Estimated by a model fitted to DFT

When Pna21 ZnCl2 (010) deposited on P-3m1 Mg3Sb2 (10-11) is calculated with ML-estimated r2SCAN+rVV10, the ideal work of separation (W_sep) is 0.73 J/m^2.
We ran ML-estimated r2SCAN+rVV10 on R-3m PtCoO2(11-20) on P-3m1 MgBr2(0001) (remark: this method failed a lab check: work of separation) and found that its ideal work of separation (W_sep) is 0.42 J/m^2.
When P4/mbm Mo3B2 (110) deposited on P42/mnm TiO2 (110) is calculated with ML-estimated r2SCAN+rVV10 (remark: this method failed a lab check: work of separation), the ideal work of separation (W_sep) is 2.36 J/m^2.
We ran ML-estimated r2SCAN+rVV10 on I4/mcm W5Si3 (110) deposited on Pnnm FeP2 (010) (remark: this method failed a lab check: work of separation) and found that its ideal work of separation (W_sep) is 3.23 J/m^2.
We ran ML-estimated r2SCAN+rVV10 on Fm-3m Au (111) deposited on Pbam Y4C5 (010) and found that its ideal work of separation (W_sep) is 2.49 J/m^2.
When Fm-3m Co2FeAl(111) on F-43m ZnS(111)B is calculated with ML-estimated r2SCAN+rVV10 (remark: this method failed a lab check: work of separation), the ideal work of separation (W_sep) is 2.1 J/m^2.
We ran ML-estimated r2SCAN+rVV10 on P6/mmm SrAg5 (0001) deposited on Pm-3m SmRh (111) and found that its ideal work of separation (W_sep) is 2.24 J/m^2.
We ran ML-estimated r2SCAN+rVV10 on I4/m Ti5Te4(100) on I4/mcm Ni2B(110) and found that its ideal work of separation (W_sep) is 1.66 J/m^2.
When Fm-3m YSe(100) on P63/mmc Cd(0001) is calculated with ML-estimated r2SCAN+rVV10, the ideal work of separation (W_sep) is 0.88 J/m^2.
When P-3m1 Ho2O2Se (0001) deposited on R-3m Bi2Te2S (0001) is calculated with ML-estimated r2SCAN+rVV10, the ideal work of separation (W_sep) is 0.27 J/m^2.
We ran ML-estimated r2SCAN+rVV10 on Fm-3m NdTe(100) on Fm-3m Au(111) and found that its ideal work of separation (W_sep) is 1.63 J/m^2.
We ran ML-estimated r2SCAN+rVV10 on Pm-3m TmTl (111) deposited on Fm-3m LaMg3 (111) and found that its ideal work of separation (W_sep) is 2.27 J/m^2.
When Pb (111) on fluorite-structured CdF2 (111) is calculated with ML-estimated r2SCAN+rVV10 (remark: this method failed a lab check: a work of adhesion's change between two substrates), the separation work is 0.57 J/m^2.
We ran ML-estimated r2SCAN+rVV10 on Fm-3m Al(110) on C2/m Sr2Ru3O10(10-1) and found that its ideal work of separation (W_sep) is 4.33 J/m^2.
We ran ML-estimated r2SCAN+rVV10 on Pmmn RuB2(001) on Fm-3m NiSi2(110) and found that its ideal work of separation (W_sep) is 3.14 J/m^2.
We ran ML-estimated r2SCAN+rVV10 on Pm-3m Ni3Si (100) deposited on P-3m1 SnSe2 (0001) (remark: this method failed a lab check: work of separation) and found that its ideal work of separation (W_sep) is 3.01 J/m^2.
We ran ML-estimated r2SCAN+rVV10 on P63/mmc Ti (10-10) deposited on Fm-3m Ar (110) (remark: this method failed a lab check: work of separation) and found that its ideal work of separation (W_sep) is 0.15 J/m^2.
When P-6m2 MoP (10-10) deposited on Pbcn W2C (010) is calculated with ML-estimated r2SCAN+rVV10, the ideal work of separation (W_sep) is 4.1 J/m^2.
When Fm-3m LaTe (100) deposited on P63/mmc Na3Sb (0001) is calculated with ML-estimated r2SCAN+rVV10 (remark: this method failed a lab check: work of separation), the ideal work of separation (W_sep) is 0.45 J/m^2.
When P63/mcm Hf5Si3(0001) on R-3m GaGeTe(0001) is calculated with ML-estimated r2SCAN+rVV10 (remark: this method failed a lab check: work of separation), the ideal work of separation (W_sep) is 1.81 J/m^2.
When Fm-3m Ag (110) deposited on P4/mbm V3B2 (100) is calculated with ML-estimated r2SCAN+rVV10, the ideal work of separation (W_sep) is 2.82 J/m^2.
We ran ML-estimated r2SCAN+rVV10 on Pm-3m NdHg(100) on P3121 IrGe4(10-10) and found that its ideal work of separation (W_sep) is 2.85 J/m^2.
We ran ML-estimated r2SCAN+rVV10 on Fm-3m Rh (110) deposited on I41/amd Mo2N (101) and found that its ideal work of separation (W_sep) is 5.61 J/m^2.
When Ce (111) on Ga2O3 (11−20) (corundum type) is calculated with ML-estimated r2SCAN+rVV10 (remark: this method failed a lab check: a work of adhesion's change between two substrates), the separation work is 2.75 J/m^2.
When NiAl (110) on fluorite-structured PbF2 (111) is calculated with ML-estimated r2SCAN+rVV10 (remark: this method failed a lab check: a work of adhesion's change between two substrates), the separation work is 1.08 J/m^2.
We ran ML-estimated r2SCAN+rVV10 on Fm-3m MgO(100) on P-3m1 Pr2O2S(0001) and found that its ideal work of separation (W_sep) is 0.59 J/m^2.
We ran ML-estimated r2SCAN+rVV10 on P-6m2 LiPd (10-10) deposited on I4/mcm Mo2B (001) and found that its ideal work of separation (W_sep) is 3.8 J/m^2.
We ran ML-estimated r2SCAN+rVV10 on P-3m1 Er2O2Se(0001) on Fd-3m Si(111) and found that its ideal work of separation (W_sep) is 1.96 J/m^2.
When I4/mcm CuAl2 (110) deposited on P-3m1 SrMg2N2 (0001) is calculated with ML-estimated r2SCAN+rVV10 (remark: this method failed a lab check: work of separation), the ideal work of separation (W_sep) is 1.62 J/m^2.
We ran ML-estimated r2SCAN+rVV10 on Fm-3m Th (100) deposited on P63/mmc Na3P (10-10) (remark: this method failed a lab check: work of separation) and found that its ideal work of separation (W_sep) is 0.81 J/m^2.
We ran ML-estimated r2SCAN+rVV10 on RuAl (110) on B-terminated aluminium diboride-structured MgB2 (10−14) (remark: this method has passed no lab check, and failed one on pairs that react) and found that its separation work is 2.81 J/m^2.
We ran ML-estimated r2SCAN+rVV10 on P63/mmc Co (10-10) deposited on R-3m RbTmO2 (10-14) (remark: this method failed a lab check: work of separation) and found that its ideal work of separation (W_sep) is 1.07 J/m^2.